At the ML-r2SCAN level, MnFe2Te2S2 (P1) shows a C13 of 14 GPa. At the ML-HSE06 level, KRhSO4Cl2 (P212121) shows a birefringence magnitude of 0.098. At the ML-r²SCAN+rVV10 level, In2Zn3Te2SeS6 (R3) shows a volume of 24.3 Å^3/atom. At the ML-GW (G₀W₀@r²SCAN) level, HfSiPb2O6 (Cm) shows an estimated Eg^dir of 4.41 eV.